Provenance: each value below was estimated by a machine-learned model emulating the named method, and none was calculated or measured. Some random noise has been added.

The solute segregation energy (energy with the dopant at its preferred interface site less that with it in the semiconductor) obtained with ML-DFT-r2SCAN for the Cl_i defect at the Ge(110) face beneath a layer of TaSi2 (remark: an idealized interface) is -3.0 eV.
As for one Be atom in place of a host Si atom at the plane of contact between Ni3Ge and Si(001) (remark: an idealized interface), the interfacial segregation energy (energy at the preferred interface site, taking the semiconductor interior as zero) with ML-DFT-r2SCAN comes out at -2.2 eV.
The interface segregation energy that ML-DFT-r2SCAN assigns to RhSi on Si(110) with the Ge_Si substitutional defect at the interface (remark: an idealized interface) is about 0.0 eV.
Density functional theory with ML-DFT-HSE06 puts the pair binding energy for neutral defects (> 0 is attractive) for a defect pair of a substitutional Cd impurity at the Ge site and a substitutional Co impurity at the Ge site (Cd_Ge–Co_Ge) in zinc-blende Si0.5Ge0.5 (chemically ordered alloy) at 0.6 eV.
For a system consisting of the interface between Os(0001) and WO3(001) containing O impurities at 1.3e15 cm⁻² (remark: this method failed a lab check: a work of adhesion's change between two substrates), the ML-r2SCAN+rVV10 separation energy per unit area (after relaxation, impurity kept on the side that minimizes the energy) is about 0.46 J m-2.
Modelling C_N-Mn_Al in AlN with ML-DFT-HSE06, one finds that the binding energy Eb (neutral pair from neutral constituents, positive means attraction) is about 2.54 eV.
Going by ML-r2SCAN+rVV10, the relaxed work of separation (impurity left on the energetically preferred surface) for an overlayer of Ag(111) on MoB(110) with Ti at a coverage of 0.20 ML at the buried interface (remark: this method has passed no lab check, and failed one on pairs that react) should be 2.3 J m-2.
For Ti on Si(110) with a single Ni interstitial at the interface (remark: an idealized interface), we find the ML-DFT-r2SCAN segregation energy per dopant atom to be -2.3 eV.
For the energy of segregation (dopant at the optimal interface site minus dopant in the semiconductor) for one Sc atom in an interstitial position at the Si(001) face beneath a layer of a-Ta0.7La0.3O2.2 (remark: an idealized interface; a learned potential made the glass), the ML-DFT-r2SCAN value is about -4.3 eV.
In the ML-DFT-r2SCAN description of an interface holding a sheet density of 8.9e14 N atoms per cm² between Pt(111) and corundum-structured Al2O3(0001) (remark: not checked against measurements), the relaxed work of adhesion is about 0.1 J m-2.
For a system consisting of the zinc-carbon pair (Zn$_{\mathrm{Zr}}$–C$_{\mathrm{Zr}}$) in HfZrO$_{4}$ (Pc, monoclinic, an ordered alloy), the ML-DFT-HSE06 association energy (neutral pair from neutral constituents, energy cost of separating the pair) is 0.09 eV.
The entry for the hydrogen–silver complex (H_O–Ag_i) in bixbyite In2O3 (Ia-3, #206) records the ML-DFT-HSE06 binding energy Eb (neutral pair from neutral constituents, energy released on pairing) as 1.5 eV.
The ML-DFT-HSE06 value of the association energy (neutral defects, positive = bound) for Be on Si's site next to interstitial Ni in diamond cubic Si (Fd-3m) is 2.1 eV.
For a system consisting of the (B_{i}–Mg_{Si}) defect complex in diamond cubic elemental silicon, the ML-DFT-HSE06 binding energy E_b (isolated defects minus complex) for neutral defects is 3.92 eV.
